Estimates for ideal, clean interfaces

When Pnma PdSi(101) on P213 RhSi(111) is calculated with ML-estimated r2SCAN+rVV10, the work of separation is 3.06 J/m². When Pbcn FeAl3Si2(001) on P4/nmm LaSF(001) is calculated with ML-estimated r2SCAN+rVV10 (remark: this method failed a lab check: work of separation), the work of separation is 0.97 J/m². When P-3m1 TiTe2(0001) on P63/mmc Tm(0001) is calculated with ML-estimated r2SCAN+rVV10, the work of separation is 2.04 J/m². We ran ML-estimated r2SCAN+rVV10 on I41/amd YSi2(001) on P42/n Zr3Ge(100) and found that its work of separation is 3.18 J/m². We ran ML-estimated r2SCAN+rVV10 on Fm-3m Cu(110) on P4132 Mo3Al2C(110) and found that its work of separation is 3.77 J/m². We ran ML-estimated r2SCAN+rVV10 on Pnma YCuS2(100) on P-3m1 La2O2S(01-11) and found that its work of separation is 0.76 J/m². When P4/mmm MnPd(110) on P-3m1 PdTe2(0001) is calculated with ML-estimated r2SCAN+rVV10, the work of separation is 1.79 J/m². We ran ML-estimated r2SCAN+rVV10 on Pnnm InS(010) on Fm-3m Li2S(111) and found that its work of separation is 0.4 J/m². When I4/mcm SrS2(001) on I4/mmm CaO2(001) is calculated with ML-estimated r2SCAN+rVV10, the work of separation is 0.32 J/m². We ran ML-estimated r2SCAN+rVV10 on P63/mmc Tc(0001) on Fm-3m AgBr(100) (remark: this method failed a lab check: work of separation) and found that its work of separation is 1.66 J/m². We ran ML-estimated r2SCAN+rVV10 on P63/mmc WB2(10-12) on Immm V3B4(001) and found that its work of separation is 5.22 J/m². We ran ML-estimated r2SCAN+rVV10 on Pm-3m LaSn3(100) on P63/mmc Lu(10-11) and found that its work of separation is 2.68 J/m². When P4/mbm Nb3B2(111) on P-62m Pt2Ge(10-10) is calculated with ML-estimated r2SCAN+rVV10, the work of separation is 4.35 J/m². When P63/mmc CuScO2(11-20) on Pm-3m KMgF3(100) is calculated with ML-estimated r2SCAN+rVV10, the work of separation is 1.06 J/m². We ran ML-estimated r2SCAN+rVV10 on Fm-3m Rh(111) on P6/mmm ZrB2(11-20) and found that its work of separation is 5.21 J/m². We ran ML-estimated r2SCAN+rVV10 on Pm-3m NdCd(110) on Fm-3m Rh2P(111) and found that its work of separation is 2.93 J/m². We ran ML-estimated r2SCAN+rVV10 on Fm-3m Co2FeSi(100) on Cmcm Sr3Sn2O7(100) (remark: this method failed a lab check: work of separation) and found that its work of separation is 1.95 J/m². We ran ML-estimated r2SCAN+rVV10 on I-42d CuAlS2(110) on Cmc21 K2Se3(100) and found that its work of separation is 0.81 J/m². We ran ML-estimated r2SCAN+rVV10 on Fm-3m NiSi2(111) on C2/m Pt3Si(11-1) and found that its work of separation is 3.12 J/m². We ran ML-estimated r2SCAN+rVV10 on R-3m B6P(10-11) on Fd-3m ZnRh2O4(110) and found that its work of separation is 3.51 J/m². When P42/mnm TaO2(100) on Cmmm Nb5B6(010) is calculated with ML-estimated r2SCAN+rVV10, the work of separation is 2.57 J/m². We ran ML-estimated r2SCAN+rVV10 on Pm-3m LaPb3(111) on I4/mcm KN3(100) (remark: this method failed a lab check: work of separation) and found that its work of separation is 0.58 J/m². We ran ML-estimated r2SCAN+rVV10 on F-43m BAs(110) on I41/a CaWO4(112) and found that its work of separation is 0.56 J/m². When P-3m1 BaMg2Sb2(10-11) on I-42m Cu2CdSnTe4(101) is calculated with ML-estimated r2SCAN+rVV10, the work of separation is 0.69 J/m². We ran ML-estimated r2SCAN+rVV10 on Fd-3m LaRh2(111) on I4/mcm CoSn2(100) and found that its work of separation is 2.81 J/m². When P2/c InTaO4(11-1) on R-3m NaTlO2(10-14) is calculated with ML-estimated r2SCAN+rVV10, the work of separation is 1.11 J/m². We ran ML-estimated r2SCAN+rVV10 on P4/mmm MnPd(110) on Fm-3m Mg2Sn(111) (remark: this method failed a lab check: work of separation) and found that its work of separation is 1.81 J/m². When P63/mmc Na3As(10-10) on R-3c CaCO3(0001) is calculated with ML-estimated r2SCAN+rVV10, the work of separation is 0.77 J/m². We ran ML-estimated r2SCAN+rVV10 on I4/mmm OsAl2(101) on P-31m Li2ZrF6(10-10) and found that its work of separation is 0.58 J/m². When Cmcm NbB(001) on Pnma BaSi2O5(100) is calculated with ML-estimated r2SCAN+rVV10 (remark: this method failed a lab check: work of separation), the work of separation is 0.75 J/m². We ran ML-estimated r2SCAN+rVV10 on Im-3m Cs(100) on P42/mnm RuO2(100) and found that its work of separation is 1.88 J/m². When P4/nmm ThOTe(001) on Fm-3m RbI(100) is calculated with ML-estimated r2SCAN+rVV10, the work of separation is 0.18 J/m².